# Learned estimates of DFT results for possibly hypothetical materials (not simulated directly)

ML-DFT-r2SCAN run on orthorhombic barium niobium oxide (Ba4Nb2O9) (#70) finished: static dielectric constant κ = 29.0
ML-r²SCAN and r²SCAN+rVV10 run on triclinic rubidium neodymium bromide (RbNdBr3) (#2) finished: static dielectric constant κ = 8.0
ML-r²SCAN and r²SCAN+rVV10 run on Cu4Si5S12 (R3c) finished: static dielectric constant κ = 7.6
ML-r²SCAN and HSE06 run on orthorhombic PtMnLa4Ba2O10 (#65) finished: static dielectric constant κ = 30.4
ML-DFT-r2SCAN run on monoclinic VNb2PO10 (#6) finished: static dielectric constant κ = 24.0
ML-DFT-r2SCAN run on Ba9B60O20 (C2) finished: static dielectric constant κ = 11.9
ML-DFT-r2SCAN run on orthorhombic Ac2P4O13 (#20) finished: static dielectric constant κ = 7.4
ML-r²SCAN+U and HSE06 run on triclinic VRa2OF6 (#1) finished: static dielectric constant κ = 10.5